Approximate values from a learned model for possibly hypothetical materials

crystal  method  remark  electron barrier [eV]
TaNi2Ga on GaN(0001)  ML-r2SCAN with HSE06 band edges  this method failed a lab check  0.67
film of RhSn2 on germanium(100)  ML-r2SCAN with HSE06 band edges  this method failed a lab check  0.66
film of Ti2Pd3 on gallium arsenide (100)  ML-r2SCAN with HSE06 band edges  this method failed a lab check  0.60
film of trinickel aluminide on silicon(100)  ML-r2SCAN with HSE06 band edges  this method failed a lab check  0.53
film of Pd3Sn on β-Ga2O3(-201)  ML-r2SCAN with HSE06 band edges  this method failed a lab check  0.96
film of LaPd5 on boron arsenide (001)  ML-r2SCAN with HSE06 band edges  this method failed a lab check  1.45
film of HfRh on zinc oxide (000-1)  ML-r2SCAN with HSE06 band edges  this method failed a lab check  -0.02
film of MoAl5 on diamond(110)  ML-r2SCAN with HSE06 band edges  this method failed a lab check  4.43
film of ScNi2Ga on c-BN(110)  ML-r2SCAN with HSE06 band edges  this method failed a lab check  2.75
film of hafnium nitride on diamond(111)  ML-r2SCAN with HSE06 band edges  this method failed a lab check  4.41
film of RhSn on c-BN(110)  ML-r2SCAN with HSE06 band edges  this method failed a lab check  2.70
film of VZn3 on AlGaAs2(001)  ML-r2SCAN with HSE06 band edges  this method failed a lab check  0.99
film of iridium oxide on diamond(100)  ML-r2SCAN with HSE06 band edges  this method failed a lab check  4.03
film of iridium oxide on aluminum nitride (0001)  ML-r2SCAN with HSE06 band edges  this method failed a lab check  3.85
VZn3 on InGaP2(110)  ML-r2SCAN with HSE06 band edges  this method failed a lab check  0.85
film of HfRh3 on AlGaN2(0001)  ML-r2SCAN with HSE06 band edges  this method failed a lab check  2.11